Rough figures, taken from calculations and perturbed at random

approximate DFT-HSE06 predicts that Ti on Si's site next to interstitial N in 4H-SiC in P63mc (remark: Ti_Si–N_i can rearrange into a lower defect; N_i can rearrange into a lower defect) has a binding energy (Ti_Si (q = 0) + N_i (q = 0) ⇌ (Ti_Si–N_i) (q = 0), > 0 is attractive) of 0.7 eV. approximate DFT-HSE06 predicts that Ta_Hf–Sr_Hf in monoclinic hafnium oxide in P2_1/c, No. 14 has a binding energy (E_F at midgap, > 0 is attractive) of 0.22 eV.